Machine-learning estimates for real and hypothetical materials

At the ML-r2SCAN+rVV10 with HSE06 band edges level, cubic LaAlO3(110) on top of CaO2(001) shows a valence band discontinuity ΔEv (positive if higher in LaAlO3) of -0.40 eV.

According to ML-r2SCAN+rVV10 with HSE06 band edges, tetragonal BaTiO3(100) on top of SrBi2Ta2O9(100) has a valence band discontinuity ΔEv (positive if higher in BaTiO3) of 0.22 eV.

According to ML-r2SCAN+rVV10 with HSE06 band edges, Bi2Se3O10(100) on top of Ca2Ga2O5(010) has a valence band discontinuity ΔEv (positive if higher in Bi2Se3O10) of -1.13 eV.

According to ML-r2SCAN+rVV10 with HSE06 band edges, La2O2S(01-11) on top of GaAs(110) has a valence band discontinuity ΔEv (positive if higher in La2O2S) of -1.97 eV.